ML-r2SCAN predicts that monoclinic NaGa2Rh3S8 in P2/c has an enthalpy of formation of -0.77 eV per atom.
ML-r2SCAN gives trigonal CaLaNiZn in P3m1 a ħω_p of 3.25 eV.
ML-HSE06 with spin–orbit coupling predicts that InAs0.25P0.75/Hg0.25Mg0.75Se on InP(001) (remark: this method failed a lab check) has a VBO (first layer relative to the second layer) of 0.83 eV.
ML-HSE06 with spin–orbit coupling predicts that CdSe0.6875S0.3125/In0.5Al0.5P (substrate: InAs(110)) (remark: this method failed a lab check) has a CBO (second layer relative to the first layer) of 0.43 eV.
ML-r2SCAN+rVV10 predicts that glassy titanium hafnium yttrium tantalum oxide (Hf/(Ti+Hf+Y+Ta) = 0.34, Y/(Ti+Hf+Y+Ta) = 0.18, Ta/(Ti+Hf+Y+Ta) = 0.12) (remark: a learned potential made the glass) has a density (d) of 6.71 g/cm3.
ML-r2SCAN+rVV10 gives tetragonal Sn4Sb11Te22Se in P-4m2 a bulk modulus of 31.9 GPa.
ML-r2SCAN predicts that S and Se on each other's sites in Zn2SeS in P3m1 (charge: 0) has a formation energy of a pair of neighbouring anti-site defects of -0.11 eV.
ML-r2SCAN gives a Co3Lu electrode on amorphous HfO2 (remark: a learned potential made the glass) an unrelaxed work of separation of 3.24 J/m².
ML-r2SCAN+rVV10 predicts that monoclinic Rb6AlCuHBr9 in C2/m has a hole effective mass m_h* of 21.6 m_0.
ML-r2SCAN+rVV10 predicts that the (10-1) surface of Mg2Sc2ZnTe7 in P-1 has a γ_surf of 0.40 J/m².
ML-r2SCAN gives a neutral missing silver atom (VAg) in tetragonal Ag3GaS4 in I-42m (Ag-rich regime) a formation enthalpy of 1.22 eV.
ML-r2SCAN predicts that monoclinic Zn4ZrTiO8 in C2/m has a predicted band gap of 2.49 eV.
ML-HSE06+D3 gives rhombohedral AsSeI in R3m a low-frequency dielectric constant of 58.6.
ML-r2SCAN gives a neutral Pt vacancy in La6Ce2Pt3Rh in Pnma (Pt-rich) a formation enthalpy of 3.22 eV.
ML-r2SCAN+rVV10 on a learned potential's paths gives vacancy-mediated indium self-diffusion in rhombohedral In2Te3 in R-3m (ion charge: 3, path: the easiest) a migration energy of 0.82 eV.
ML-r2SCAN+rVV10 gives amorphous Zr71Ta17Y12 oxide (remark: a learned potential made the glass) a modulus of elasticity of 130 GPa.
ML-r2SCAN+rVV10 with HSE06 band edges gives single-layer h-BN on a TaC (100) electrode (remark: this method failed a lab check) an electron barrier height of 2.00 eV.
ML-r2SCAN with HSE06 band edges gives an oxygen-for-phosphorus substitution (OP) in rhombohedral CdGaPS in R3m (remark: further charges may be stable) an E(0/-) - E_VBM of 1.67 eV.
ML-r2SCAN+rVV10 predicts that monoclinic LaTlSn2Te4 in P2/m has a hole effective mass m_h* of 0.179 m_0.
ML-r2SCAN predicts that cubic Ta2MnRu(331) in Fm-3m has a γ_surf of 2.74 J/m².
ML-r2SCAN with HSE06's shift gives glassy Te-S-Ge (36 at.% S and 23 at.% Ge, balance Te) (remark: a learned potential made the glass; this method failed a lab check) a predicted E_Tauc of 0.95 eV.
ML-r2SCAN+rVV10 gives single-layer ZrS3 on a Zn (10-10) electrode an unrelaxed work of separation W_sep of 0.38 J/m².
ML-HSE06 with spin–orbit coupling gives Ga0.4375Al0.5625As/In0.125Al0.6875Ga0.1875P (substrate: GaAs(001)) (remark: this method failed a lab check) a VBO (first layer relative to the second layer) of 0.44 eV.
ML-r2SCAN+U predicts that a neutral missing oxygen atom (VO) in monoclinic FeH2P2O7 in C2/c (O-rich regime) has a formation enthalpy of 4.10 eV.